{"formula": "a-Ta2O5-B2O3 (molar ratio 88:12)", "xc": "ML-r2SCAN+rVV10", "remark": "a learned potential made the glass", "dens. [g cm⁻³]": 6.98}
{"formula": "amorphous Sb47Sn29Zn24 oxide", "xc": "ML-r2SCAN+rVV10", "remark": "a learned potential made the glass", "dens. [g cm⁻³]": 6.14}
{"formula": "a-Zr59Si21P20", "xc": "ML-r2SCAN", "remark": "a learned potential made the glass", "dens. [g cm⁻³]": 5.70}
{"formula": "a-SiO2-K2O-Li2O (molar ratio 63:21.9:15.1)", "xc": "ML-r2SCAN+rVV10", "remark": "a learned potential made the glass", "dens. [g cm⁻³]": 2.33}
{"formula": "amorphous Zr40Ti34Ta14Mg12 oxide", "xc": "ML-r2SCAN+rVV10", "remark": "a learned potential made the glass", "dens. [g cm⁻³]": 5.26}
{"formula": "a-GeO2-BaO (molar ratio 84:16)", "xc": "ML-r2SCAN+rVV10", "remark": "a learned potential made the glass", "dens. [g cm⁻³]": 4.31}
{"formula": "a-Se60Ge22As9Te9", "xc": "ML-r2SCAN+rVV10", "remark": "a learned potential made the glass", "dens. [g cm⁻³]": 4.33}
{"formula": "amorphous Si48Co34In18 oxide", "xc": "ML-r2SCAN+rVV10", "remark": "a learned potential made the glass", "dens. [g cm⁻³]": 3.87}
{"formula": "amorphous La45Hf39Nb16 oxide", "xc": "ML-r2SCAN+rVV10", "remark": "a learned potential made the glass", "dens. [g cm⁻³]": 7.11}
{"formula": "a-Al2O3-SiO2-SrO (molar ratio 49.3:41.8:9)", "xc": "ML-r2SCAN+rVV10", "remark": "a learned potential made the glass", "dens. [g cm⁻³]": 2.96}
{"formula": "amorphous Zr64Y20Ti16 oxide", "xc": "ML-r2SCAN+rVV10", "remark": "a learned potential made the glass", "dens. [g cm⁻³]": 5.24}
{"formula": "a-Al0.94P0.06O1.45N0.08", "xc": "ML-r2SCAN+rVV10", "remark": "a learned potential made the glass", "dens. [g cm⁻³]": 3.12}
{"formula": "amorphous Te30Ga16Se54", "xc": "ML-r2SCAN+rVV10", "remark": "a learned potential made the glass", "dens. [g cm⁻³]": 4.99}
{"formula": "a-Te54Sn30Ag16", "xc": "ML-r2SCAN+rVV10", "remark": "a learned potential made the glass", "dens. [g cm⁻³]": 6.40}
{"formula": "amorphous Ni51B35C8Cr6", "xc": "ML-r2SCAN", "remark": "a learned potential made the glass", "dens. [g cm⁻³]": 7.25}
{"formula": "a-SnO2-HfO2 (molar ratio 77:23)", "xc": "ML-r2SCAN+rVV10", "remark": "a learned potential made the glass", "dens. [g cm⁻³]": 7.21}